Approximate values from a learned model

ML-r2SCAN run on AlRu on an amorphous SiO2 substrate (remark: a learned potential made the glass; this method failed a lab check) finished: metal gate effective work function = 4.03 eV
ML-r2SCAN run on largely disordered Sc3V on amorphous ZrO2 (remark: a learned potential made the glass; this method failed a lab check) finished: metal gate effective work function = 3.51 eV
ML-r2SCAN run on Mg3Sr on an amorphous HfO2 substrate (remark: a learned potential made the glass; this method failed a lab check) finished: metal gate effective work function = 3.21 eV
ML-r2SCAN run on crystalline W3Os on an amorphous Al2O3 substrate, with 4.5 interfacial O atoms per nm² (remark: a learned potential made the glass; this method failed a lab check) finished: metal gate effective work function = 4.79 eV
ML-r2SCAN run on Sc3Nb on amorphous HfO2 (remark: a learned potential made the glass; this method failed a lab check) finished: metal gate effective work function = 3.35 eV
ML-r2SCAN run on InMo on an amorphous Al2O3 substrate (remark: a learned potential made the glass; this method failed a lab check) finished: metal gate effective work function = 4.09 eV
ML-r2SCAN run on crystalline TiAuN2 on an amorphous ZrO2 substrate (remark: a learned potential made the glass; this method failed a lab check) finished: metal gate effective work function = 4.20 eV
ML-r2SCAN run on crystalline MoTaN2 on amorphous ZrO2 with 2 O/nm² between them (remark: a learned potential made the glass; this method failed a lab check) finished: metal gate effective work function = 3.98 eV
ML-r2SCAN run on crystalline NbAlC2 on amorphous HfO2 with 4.5 O/nm² between them (remark: a learned potential made the glass; this method failed a lab check) finished: metal gate effective work function = 3.81 eV
ML-r2SCAN run on crystalline Ta3ZrC4 on an amorphous HfO2 substrate (remark: a learned potential made the glass; this method failed a lab check) finished: metal gate effective work function = 3.89 eV
ML-r2SCAN run on largely disordered Mn3Re on amorphous ZrO2 (remark: a learned potential made the glass; this method failed a lab check) finished: metal gate effective work function = 4.11 eV
ML-r2SCAN run on crystalline HfV on an amorphous ZrO2 substrate (remark: a learned potential made the glass; this method failed a lab check) finished: metal gate effective work function = 3.60 eV